Surrogate-model predictions for possibly hypothetical materials (not first-principles results).

tetragonal Ni₈Y₁₆O₃₃ [No. 82] by ML-HSE06 => predicted band gap E_g 0.70 eV
rhombohedral Cu₂Ba₄NaSi₂Cl₃ [No. 166] by ML-HSE06 => predicted band gap E_g 0.00 eV
trigonal Zr₇C₆Bi₂ [No. 164] by ML-HSE06 => predicted band gap E_g 0.00 eV
hexagonal Bi₃Li₅ [No. 193] by ML-HSE06 => predicted band gap E_g 0.00 eV
tetragonal NiTiSm [No. 129] by ML-HSE06 (remark: 4f levels left out) => predicted band gap E_g 0.00 eV
monoclinic KNH₂ [No. 11] by ML-evGW0 => predicted band gap E_g 5.37 eV
rhombohedral NbGdN₂ [No. 166] by ML-HSE06 => predicted band gap E_g 0.00 eV
triclinic (C₈H₁₂Re₂)(C₂H₂O₄) [No. 2] by ML-HSE06 => predicted band gap E_g 4.13 eV
orthorhombic Ac₂LiRbO₄ [No. 63] by ML-HSE06 => predicted band gap E_g 4.38 eV
monoclinic Co₃Cs₂O₆ [No. 5] by ML-HSE06 => predicted band gap E_g 2.49 eV
cubic NbBa₂SbO₆ [No. 225] by ML-HSE06 => predicted band gap E_g 2.49 eV
MoCr2Si6 [C222] by ML-HSE06 => predicted band gap E_g 0.90 eV